Surrogate-model predictions

Calculations on Fm-3m NbN(100) on P4/mmm BaNb4O6(001) with ML-estimated r2SCAN+rVV10 yield a work of separation W_sep of 1.28 J/m2.